Learned estimates of DFT results for real and hypothetical materials (not calculations)

[ML-DFT-r2SCAN] Y2IrGe (Amm2): g(E_F) = 0.633 per eV per atom
[ML-DFT-r2SCAN] Mo3 Ti2 V2 (R-3m): g(E_F) = 0.93 per eV per atom
[ML-DFT-r2SCAN] Au3 Ca2 Pd6 Ru2 Ti4 (P-6m2): g(E_F) = 0.509 per eV per atom
[ML-r2SCAN+rVV10] BiSb2Se5 (P63/mmc): g(E_F) = 0.350 per eV per atom
[ML-DFT-r2SCAN] Ag8 Al2 Ga1 (P-1): g(E_F) = 0.248 per eV per atom
[ML-DFT-r2SCAN] Au4 Pt2 Sn4 Y1 (Immm): g(E_F) = 0.371 per eV per atom
[ML-DFT-r2SCAN] Ga4 Ge2 Nb1 Y1 (R-3m): g(E_F) = 0.286 per eV per atom
[ML-DFT-r2SCAN] As6 Hf1 Ir2 Ti3 (Cmmm): g(E_F) = 0.529 per eV per atom
[ML-DFT-r2SCAN] Ru1 Si1 Ti1 (P4/nmm): g(E_F) = 0.337 per eV per atom
[ML-DFT-r2SCAN] SrPdCuSn2 (P4/nmm): g(E_F) = 0.419 per eV per atom
[ML-r2SCAN+rVV10] Ba1 Ce1 F1 (P21/m): g(E_F) = 0.682 per eV per atom
[ML-DFT-r2SCAN] La1 Pd1 Sn1 (P63/mmc): g(E_F) = 0.699 per eV per atom